Provenance: each value below was estimated by a machine-learned model emulating the named method, and none was calculated or measured. Some random noise has been added.

If you need the segregation energy (minimum dopant energy over interface sites minus its energy within the semiconductor) for an interface between Ru2Si and SiGe(110) containing an interstitial Mo atom (remark: an idealized interface), surrogate r2SCAN gives -1.6 eV.
Density functional theory with surrogate r2SCAN puts the relaxed adhesion energy (work per area to split the interface, minimized over which surface keeps the impurity) for the W(110)/LaOBr(001) (matlockite structure) boundary decorated with Ti impurities at 1.0e15 cm⁻² (remark: not checked against measurements) at 0.6 J/m².
As for Mg on a host lattice site at the interface of Sr on Si(111) (remark: an idealized interface), the interface segregation energy (lowest-energy interface site minus semiconductor bulk site) with surrogate r2SCAN comes out at -3.56 eV.
For the segregation energy per atom (most stable interface position minus a position inside the semiconductor) of the B-on-Si substitution located at the Si(111)/Pt boundary (remark: an idealized interface), surrogate r2SCAN yields about -0.4 eV.
Surrogate HSE06 puts the complex binding energy (sum of the two neutral formation energies minus that of the neutral pair) for ZnSe with the Zn vacancy sitting right next to substitutional Zr on the Zn site at about 3.18 eV.
If surrogate HSE06 is used for the Ti interstitial paired with a substitutional Zn atom at nearest-neighbour distance in silicon, the resulting neutral complex binding energy is about 2.2 eV.
Entry for an extra Na atom between lattice sites at an interface site in the Hf5Si3/Ge(110) stack (remark: an idealized interface): surrogate r2SCAN interface segregation energy = -1.8 eV.
Estimated interfacial segregation energy for a substitutional C atom in the interfacial region of FeGe/Ge(001) (remark: an idealized interface) (surrogate r2SCAN): about -1.3 eV.
With surrogate r2SCAN, the segregation energy (best interface site versus semiconductor bulk, negative values favour pile-up) for Bi at a site normally held by Ge at the Ge(001) face beneath a layer of amorphous La0.6Al0.4O1.5 (remark: an idealized interface; a learned potential made the glass) is about -0.5 eV.
Surrogate r2SCAN puts the interfacial work of separation (both surfaces relaxed, impurity retained by the one that binds it more strongly) for a film of In(101) on B-ended TaB2(0001) (aluminium diboride structure) with H at a dose of 8.1e14 cm^-2 at the interface (remark: not checked against measurements) at about 0.51 J/m2.
Modelling the first-neighbour pair formed by a single C interstitial and the Ba_Ge substitutional defect in SiGe (F-43m) with surrogate HSE06, one finds that the neutral complex binding energy is about 1.9 eV.
Question: For a single S interstitial at the interface of Ge(110) with an overlayer of NbSi2 (remark: an idealized interface), what is the dopant segregation energy (positive if the dopant prefers the semiconductor interior to every interface site) in surrogate r2SCAN? Answer: -3.7 eV.
The surrogate r2SCAN functional places the work of separation for the Pt(111)/B-ended TiB2(0001) (aluminium diboride structure) boundary decorated with 7.2e14 atoms/cm² of N (remark: not checked against measurements) at 2.1 J/m².
Method: surrogate r2SCAN; property: segregation energy (negative when the best interface site is more stable than a site inside the semiconductor); structure: substitutional S on the Si site at the interface of amorphous Al2O3 on Si(001) (remark: an idealized interface; a learned potential made the glass); value: -2.5 eV.
What does surrogate r2SCAN+rVV10 give for the relaxed separation energy per unit area of Pd(001) on CdF2(111) (fluorite structure) with 3.2 atoms of C per square nanometre where the two meet (remark: this method failed a lab check: a work of adhesion's change between two substrates)? 0.9 J/m2.
With surrogate HSE06, the total binding energy (neutral cluster relative to all its separate neutral parts, positive if bound) for a vacancy whose nearest neighbours include one B and three Sn in germanium is 1.67 eV.
The surrogate r2SCAN+rVV10 functional places the relaxed separation work (lower of the values for leaving the impurity on the film or on the substrate) for the Sn(100)-on-MoO2(010) (tugarinovite structure) interface carrying B impurities at 1.1e15 cm⁻² (remark: this method has passed no lab check, and failed one on pairs that react) at 0.4 J/m2.
For reference, the surrogate r2SCAN segregation energy per dopant atom for the Zn_Si substitutional defect at the Si(111) face beneath a layer of Fe3Si (remark: an idealized interface) is -1.51 eV.
